Machine-learning estimates, not calculations

α-Al2O3, nearest-neighbor pair of W substituting for Al and substitutional Be on the Al sublattice / surrogate HSE06 (remark: shallow levels aren't counted) / E(0/-1) − E_VBM 5.7 eV